Estimates for ideal, clean interfaces

Calculations on orthorhombic Nb₂B₃(010) on top of monoclinic As₂Te₃(001) with ML-predicted r²SCAN+rVV10 (remark: this method failed a lab check: work of separation) yield an interface separation energy of 2.91 J/m2.
With ML-predicted r²SCAN+rVV10, we obtain for body-centered cubic V(100) on top of cubic ZrMo₂(110) an interface separation energy of 4.88 J/m2.
Calculations on Pm-3m ScAl3(110) on Pmn21 TaIrTe4(001) with ML-predicted r²SCAN+rVV10 yield an interface separation energy of 0.92 J/m2.
With ML-predicted r²SCAN+rVV10, we obtain for Os(0001) on WSi2(101) (molybdenum disilicide structure) (remark: this method has passed no lab check, and failed one on pairs that react) a work of interfacial separation per unit area of 4.71 J/m2.
With ML-predicted r²SCAN+rVV10, we obtain for hexagonal ZrNi₃(10-10) on top of orthorhombic YGe(001) an interface separation energy of 3.1 J/m2.
With ML-predicted r²SCAN+rVV10, we obtain for cubic CoSi₂(111) on top of monoclinic AlNbO₄(20-1) (remark: this method failed a lab check: work of separation) an interface separation energy of 0.69 J/m2.
Calculations on cubic Fe₄N(100) on top of trigonal CdAs₂O₆(10-10) with ML-predicted r²SCAN+rVV10 (remark: this method failed a lab check: work of separation) yield an interface separation energy of 4.06 J/m2.
With ML-predicted r²SCAN+rVV10, we obtain for face-centered cubic Au(110) on top of tetragonal La₂O₂Te(103) (remark: this method failed a lab check: work of separation) an interface separation energy of 1.14 J/m2.
With ML-predicted r²SCAN+rVV10, we obtain for trirutile MgSb₂O₆(100) on top of orthorhombic BaCl₂(100) an interface separation energy of 0.84 J/m2.
Calculations on P6/mmm TiB2(10-12) on I41md TaAs(001) with ML-predicted r²SCAN+rVV10 yield an interface separation energy of 4.14 J/m2.
With ML-predicted r²SCAN+rVV10, we obtain for monoclinic NbTe₂(20-1) on top of rhombohedral MoS₂(0001) (remark: this method failed a lab check: work of separation) an interface separation energy of 0.28 J/m2.
With ML-predicted r²SCAN+rVV10, we obtain for orthorhombic Na₂S₅(110) on top of cubic InP(110) an interface separation energy of 0.48 J/m2.
Calculations on the Ag(111)/TiSi(001) interface with ML-predicted r²SCAN+rVV10 (remark: this method has passed no lab check, and failed one on pairs that react) yield a work of interfacial separation per unit area of 2.16 J/m2.
With ML-predicted r²SCAN+rVV10, we obtain for I4/mmm NbPd3(112) on P4/mmm MnAl(201) an interface separation energy of 3.57 J/m2.
Calculations on orthorhombic CrB(111) on top of tetragonal Sn(100) with ML-predicted r²SCAN+rVV10 yield an interface separation energy of 1.9 J/m2.
Calculations on cubic Nb₃Ge(110) on top of hexagonal Pt₂B(0001) with ML-predicted r²SCAN+rVV10 yield an interface separation energy of 4.55 J/m2.